{"compound": "amorphous As34Ge33S17Te16", "method": "ML-r2SCAN+D3", "remark": "a learned potential made the glass", "estimated electronic band gap ignoring tail states [eV]": 1.21}
{"compound": "hexagonal metallic silver (Ag)", "space_group": "P6_3/mmc", "system": "dilute Se solute", "method": "ML-DFT-r2SCAN", "solution energy referenced to the solute's elemental chemical potential [eV]": 0.10}
{"compound": "NiLu4N3", "space_group": "P63/mmc", "system": "neutral Ni vacancy, Ni-rich", "method": "ML-DFT-r2SCAN", "energy of formation [eV]": 0.60}
{"compound": "tetragonal SrCaAlSi2Pt", "space_group": "I4/m", "method": "ML-DFT-r2SCAN", "resistivity ρ at 300 K [μΩ-cm]": 37.6}
{"compound": "orthorhombic EuBi2SbO7", "space_group": "Cmcm", "method": "ML-DFT-r2SCAN", "hole mass [m_e]": 3.11}
{"compound": "MoRh2Pt", "space_group": "Ama2", "system": "(010) surface", "method": "ML-DFT-r2SCAN", "surface energy [J m⁻²]": 2.43}
{"compound": "TaTi4Cr2Mo8C12", "space_group": "P1", "method": "ML-DFT-PBEsol", "estimated bandgap energy [eV]": 0.00}
{"compound": "monoclinic Cu2Si2As3P", "space_group": "C2", "method": "ML-DFT-r2SCAN", "bulk modulus B0 [GPa]": 87}
{"compound": "LaTi7Ta8C16", "space_group": "P-1", "system": "(1-12) surface", "method": "ML-DFT-PBEsol", "work function φ [eV]": 3.47}
{"compound": "Ruddlesden–Popper Ba3Hf2S7", "space_group": "I4/mmm", "method": "ML-r2SCAN and r2SCAN+rVV10", "electronic dielectric constant": 6.67}
{"compound": "tetragonal Sc16Ga4RhO", "space_group": "P4/mmm", "method": "ML-DFT-r2SCAN", "bulk modulus B0 [GPa]": 78}
{"compound": "orthorhombic BaB4S7(1 0 0) slab", "space_group": "Pmn2_1", "system": "from the bulk band edges", "method": "ML-DFT-r2SCAN", "ionization energy [eV]": 5.23}
{"compound": "Lu3W on amorphous SiO2", "method": "ML-DFT-r2SCAN", "remark": "a learned potential made the glass; this method failed a lab check", "effective work function (EWF) [eV]": 3.28}
{"compound": "MgSb2", "space_group": "C2/c", "system": "Mg migration by the vacancy mechanism, charge: 2, path: the easiest", "method": "ML-HSE06 on a learned potential's paths", "migration energy ΔEm [eV]": 0.75}
{"compound": "Zr6Bi6Se2S4O15", "space_group": "Cm", "method": "ML-DFT-r2SCAN", "remark": "without LO-TO splitting", "maximum zone-center phonon frequency (no LO-TO splitting) [cm-1]": 696}
{"compound": "orthorhombic K4Na2Zn2Ga2PtO10", "space_group": "Cmme", "method": "ML-DFT-r2SCAN", "enthalpy of formation [eV per atom]": -1.69}
{"compound": "In0.5625Ga0.4375As0.8125Sb0.1875/GaAs1−xSbx (x = 0.3125) interface, pseudomorphic on GaSb(001)", "method": "ML-HSE06 + SOC", "remark": "this method failed a lab check", "CBO (GaAs0.6875Sb0.3125 − In0.5625Ga0.4375As0.8125Sb0.1875) [eV]": 0.19}
{"compound": "monoclinic TiCoPtSF9", "space_group": "C2", "method": "ML-r2SCAN+U", "shear modulus G [GPa]": 19.1}
{"compound": "rhombohedral Dy8GeP3Te3", "space_group": "R-3m", "method": "ML-r2SCAN+rVV10", "intraband plasma frequency [eV]": 2.67}
{"compound": "triclinic RbBaSn3B12O24", "space_group": "P1", "method": "ML-DFT-r2SCAN", "hole mass [m_e]": 11.8}
{"compound": "Cs4I3Cl", "space_group": "Cmmm", "method": "ML-r2SCAN+rVV10", "electron effective mass [m_e]": 0.39}
{"compound": "hexagonal copper (Cu)", "space_group": "P6_3/mmc", "system": "dilute Zr solute", "method": "ML-DFT-r2SCAN", "solution energy referenced to the solute's elemental chemical potential [eV]": 0.57}
{"compound": "orthorhombic Mg6Ni2Al", "space_group": "Immm", "method": "ML-DFT-r2SCAN", "enthalpy of formation [eV per atom]": -0.07}
{"compound": "Ni3La electrode on amorphous HfSiO4", "method": "ML-DFT-r2SCAN", "remark": "a learned potential made the glass; this method failed a lab check", "effective work function (EWF) [eV]": 3.79}